Estimates, from a fitted model

Table. ML-estimated enthalpy of formation from the elements [eV atom⁻¹].
V2S5 is -0.83
TlF4 is -1.60
Nd<sub>6</sub>ZrBe<sub>5</sub>Tl<sub>3</sub> is -0.29
Na3SO3As is -1.69
MnAg is 0.02
Nd(HS)<sub>3</sub> is -1.02
PdBr<sub>3</sub> is -0.39
V<sub>0.9</sub>Mn<sub>0.1</sub>C<sub>0.876</sub> is -0.48
ordered Cs<sub>1.5</sub>Na<sub>0.5</sub>WO<sub>4</sub> is -2.34
KRb2CdCl5 is -2.00
Sn4S is -0.24
TbIO is -3.00
TiCrSbO<sub>6</sub> is -2.38
Y3Al5Se12 (space group Ia-3d) is -1.48
YbSc2 is -0.06
Li2Mg3Sb6S13 is -0.78
orthorhombic Nb<sub>0.28</sub>Au<sub>1.72</sub> (space group Pmma) is -0.06
Li<sub>2</sub>N<sub>2</sub>O<sub>4</sub> is -1.00
Zn<sub>2</sub>NF is -1.15
cubic SrNi<sub>2</sub> (space group Fd-3m) is -0.09
Gd5Sn3 is -0.81
YF is -2.86
BrCl is -0.12
Cs<sub>3</sub>Fe<sub>2</sub>SbF<sub>14</sub> is -2.74